Compound  Space group  Case  Method  Remark  Result
AsSbSe glass (atomic ratio As:Sb:Se = 15:16:69)  -  -  ML-r2SCAN+rVV10  a learned potential made the glass  Young's modulus 16.4 GPa
Fm-3m ThN(100) on Fm-3m VN(100)  -  -  ML-r2SCAN+rVV10  this method failed a lab check  interface separation energy 1.95 J m-2
AcScSe3  Pnma  -  ML-r2SCAN+rVV10  -  elastic shear modulus 33.8 GPa
TaB₂/Si(001)  -  -  ML-r2SCAN  -  interfacial energy per unit area (γ_int) 1.42 J m-2
tetragonal AuPdK₅O₂  P4/mmm  Ar in an interstitial position (Arᵢ)  an ML model of the study of a defect (r2SCAN, against HSE06's band edges)  further charges may be stable  defect formation enthalpy at mid-gap EF under the growth conditions most favourable to the defect 1.71 eV
trigonal Ge₃TeS₂  P3m1  -  ML-HSE06  -  estimated band-gap energy 0.81 eV
CsNaTe  P4/nmm  -  ML-HSE06  -  estimated band-gap energy 2.92 eV
Pbcn Mo2C(101) on P42/mnm TiO2(100)  -  -  ML-r2SCAN+rVV10  this method failed a lab check  interface separation energy 1.90 J m-2
triclinic BiGaIn₃Sb₃O₁₂  P1̄  for T = 300 K  ML-r2SCAN+rVV10  -  monoisotopic lattice thermal conductivity 2.23 W m-1 K-1
CeNb2  Fd-3m  Ce and Nb on each other's sites, charge: 0  ML-r2SCAN  -  defect formation energy E_form of a closely spaced antisite pair 0.70 eV
tetragonal Mg₄Ho₈Ba₅O₂₁  I4/m  -  ML-r2SCAN+U  -  valence-band hole effective mass 2.38 m₀
SbTeS glass (atomic ratio Sb:Te:S = 34:35:31)  -  -  ML-r2SCAN+rVV10  a learned potential made the glass  formation energy per atom (E_form) -0.09 eV atom⁻¹